Approximate values from a learned model for real and hypothetical materials (not calculations).

monoclinic La11Y5O24 in C2, no. 5, T = 300 K / ML-r²SCAN / isochoric heat capacity per unit volume 2.05 MJ/(m³ K)
orthorhombic BaCaO2 in Pnma, no. 62, T = 300 K / ML-r²SCAN / isochoric heat capacity per unit volume 2.07 MJ/(m³ K)
rhombohedral Sr2Ca2Se3S in R-3m, no. 166, T = 300 K / ML-r2SCAN+rVV10 / isochoric heat capacity per unit volume 1.45 MJ/(m³ K)
rhombohedral Cs5Se2Br12 in R-3m, no. 166, T = 300 K / ML-r2SCAN+rVV10 / isochoric heat capacity per unit volume 1.08 MJ/(m³ K)
pyrochlore dysprosium stannate, T = 300 K / ML-r²SCAN / isochoric heat capacity per unit volume 2.54 MJ/(m³ K)
monoclinic BiCo3O6 in C2/m, no. 12, T = 300 K / ML-r2SCAN+U / isochoric heat capacity per unit volume 2.61 MJ/(m³ K)
La3YO6 in R-3, at 300 K / ML-r²SCAN / isochoric heat capacity per unit volume 2.02 MJ/(m³ K)
rhombohedral K3BiBr6 in R3, no. 146, T = 300 K / ML-r2SCAN+rVV10 / isochoric heat capacity per unit volume 1.10 MJ/(m³ K)
RaThP2S8 in P42/mbc, at 300 K / ML-r2SCAN+rVV10 / isochoric heat capacity per unit volume 1.38 MJ/(m³ K)
orthorhombic CrWO4 in Cmmm, no. 65, T = 300 K / ML-r²SCAN / isochoric heat capacity per unit volume 2.82 MJ/(m³ K)
hexagonal Ba2Mn2Sb2O in P63/mmc, no. 194, T = 300 K / ML-r2SCAN+rVV10 / isochoric heat capacity per unit volume 1.45 MJ/(m³ K)
SbPO4 in Pnma, at 300 K / ML-r2SCAN+rVV10 / isochoric heat capacity per unit volume 2.12 MJ/(m³ K)
monoclinic HfScTi2W2O12 in C2/m, no. 12, T = 300 K / ML-r²SCAN / isochoric heat capacity per unit volume 2.77 MJ/(m³ K)
tetragonal Cu3AuSeO5 in I4/mmm, no. 139, T = 300 K / ML-r²SCAN / isochoric heat capacity per unit volume 2.59 MJ/(m³ K)
hexagonal Cd2Sn3O8 in P63mc, no. 186, T = 300 K / ML-r²SCAN / isochoric heat capacity per unit volume 2.39 MJ/(m³ K)
monoclinic Sc2Zr2O7 in C2/m, no. 12, T = 300 K / ML-r²SCAN / isochoric heat capacity per unit volume 2.14 MJ/(m³ K)
Sr3MgMnO6 in Pnnm, at 300 K / ML-r2SCAN+U / isochoric heat capacity per unit volume 2.53 MJ/(m³ K)
orthorhombic GeSeS in Cmmm, no. 65, T = 300 K / ML-r2SCAN+rVV10 / isochoric heat capacity per unit volume 1.49 MJ/(m³ K)
monoclinic Sm2(CN2)3 in C2/m, no. 12, T = 300 K / ML-r²SCAN / isochoric heat capacity per unit volume 1.99 MJ/(m³ K)
cubic barium gallate in Fd-3m, no. 227, T = 300 K / ML-r²SCAN / isochoric heat capacity per unit volume 2.36 MJ/(m³ K)
Bi2Sn4O11 in C2/c, at 300 K / ML-r²SCAN / isochoric heat capacity per unit volume 2.35 MJ/(m³ K)
trigonal YGaTeO6 in P-31c, no. 163, T = 300 K / ML-r2SCAN+U / isochoric heat capacity per unit volume 2.48 MJ/(m³ K)
tetragonal Tl2Ga4SiS5O4 in I4/mcm, no. 140, T = 300 K / ML-r2SCAN+rVV10 / isochoric heat capacity per unit volume 1.68 MJ/(m³ K)
orthorhombic CsGdSiO4 in P212121, no. 19, T = 300 K / ML-r2SCAN+rVV10 / isochoric heat capacity per unit volume 1.96 MJ/(m³ K)